Al6ZnTi (space group #123) by ML-DFT-r2SCAN => best-axis ρλ 12 ×10⁻¹⁶ Ω m²